Estimates from a network trained on simulations for materials that may not exist.

With ML-r2SCAN meta-GGA, we obtain for SrH4C11O2F6 (P2) (at 300 K) a phonon thermal conductivity (κph) of 1.16 W/m·K. Calculations on Ag3NiTaO5 (P21) with ML-r2SCAN+U yield an energy change from FM to the most stable non-FM ordering of -3 meV per magnetic atom. With ML-r2SCAN and HSE06, we obtain for Cu[Al(OH)4]F (P4/n) a lattice contribution to the static dielectric constant of 3.52. With ML-r2SCAN meta-GGA, we obtain for Ta2TiAu (P4/mmm) an RMS Fermi velocity of 3.98 ×10⁵ m/s. With ML-DFT (PBEsol), we obtain for Rh2RuIn (P4/mmm) an average volume per atom of 14.7 Å^3/atom. With ML-r2SCAN+rVV10, we obtain for Sr2O3 (Cmcm) a m*h,∥c of 2.28 m_0. Calculations on Ga11Co9Pd12 (P42/mnm) with ML-r2SCAN meta-GGA yield an E_coh per atom of 4.18 eV per atom. Calculations on Y6AsS5 (C2/m) with ML-r2SCAN meta-GGA yield a K/G of 1.81. Calculations on Sc6InPt (P4/mmm) with ML-r2SCAN meta-GGA yield a stiffness matrix element C44 of 46.0 GPa. Calculations on SrY11Pt (C2/m) with ML-r2SCAN meta-GGA yield an imaginary permittivity ε″ at 633 nm of 15.8. With ML-r2SCAN+rVV10, we obtain for C17H14FClO2Te (P-1) an estimated fundamental gap including spin–orbit effects of 2.77 eV. Calculations on SrS (100)/trigonal SiO2 (10-10) with ML-r2SCAN+rVV10 with HSE06 band edges yield a CBO (SrS − SiO2) of -1.84 eV. Calculations on PdTe (10-10)/Cr2AlC (0001) with ML-r2SCAN+rVV10 yield a work function difference (PdTe minus Cr2AlC) of 0.18 eV. Calculations on LaCoIn4Si2 (Cm) with ML-r2SCAN meta-GGA yield a stiffness matrix element C12 of 46 GPa. Calculations on CaZn4O5 (I-4) with ML-r2SCAN meta-GGA yield a vibrational Helmholtz energy A_vib at 100 K of 55.2 meV atom⁻¹. With ML-r2SCAN+U and HSE06, we obtain for Sn3N5F (Pmn21) an optical birefringence of 0.317. With ML-r2SCAN + SOC, we obtain for ZnHfF6 (R-3) a spin-orbit-induced spin splitting in the conduction band of 0.0 meV. Calculations on a (100) slab of YNiIr2 (Cmcm) with ML-r2SCAN meta-GGA yield a direction-averaged surface stress (tensile positive) of 2.14 N/m. With ML-r2SCAN shifted to the HSE06 gap, we obtain for LaYScAlO6 (P21) a long-wavelength index of refraction of 1.99. With ML-r2SCAN+rVV10, we obtain for CaSe (Fm-3m) (at 300 K) a phonon thermal conductivity (κph) of 19.3 W/m·K. Calculations on Ag3ZnGa6 (P-3m1) with ML-r2SCAN meta-GGA yield a Debye temperature TD of 189 K. With ML-r2SCAN meta-GGA, we obtain for LiLa2Pd7S7 (Imm2) a SOC-corrected cohesive energy of 4.47 eV per atom. Calculations on a (10-1) slab of Ba2Li2ThS5 (C2/m) with ML-r2SCAN meta-GGA yield a direction-averaged surface stress (tensile positive) of 0.44 N/m. With ML-r2SCAN+rVV10, we obtain for Ba3LaInS6 (R-3c) a constant-volume specific heat capacity at 298 K of 0.303 kJ/(kg K).